Estimates, from a fitted model

# ML-estimated highest optical mode frequency [cm⁻¹]; ML-estimated volume modulus [GPa]
K3Si11, 509 57
La2MgPdO6, 669 147
GdGa3B3.88N0.12O12, 1373 178
AsCKSe, 1405 14.4
La2Zr1.35Ce0.65O7, 700 140
K2RbSc0.99Cr0.01F6, 520 37.6
RbCSeO, 1835 15.7
InNiN2, 656 149
huntite-type SmGa3B4O12, 1348 175
Sr2MgC2O7, 1473 77
Li2MgGa2Se5, 378 42.1
CaO6, 1354 24.5
LiMg2O4, 759 101
FeSc2O4, 671 167
ScC6, 1586 154
CaBiO(PO4), 1061 72